Estimated by a model fitted to DFT

ML-r²SCAN+rVV10 gives a film of TiAlN₂ (110) [rock salt (100)] on BaF₂ (110) (remark: this method failed a lab check: work of separation) a work of separation of 0.8 J/m².
ML-r²SCAN+rVV10 predicts that a film of Ti₃O (10-10) on Cd (10-10) has a work of separation of 2.5 J/m².
ML-r²SCAN+rVV10 gives a film of Au (110) on Nb₅Se₄ (100) a work of separation of 1.4 J/m².
ML-r²SCAN+rVV10 predicts that a film of Mo₃Al₂C (100) on Zr₃GeO₈ (001) (remark: this method failed a lab check: work of separation) has a work of separation of 2 J/m².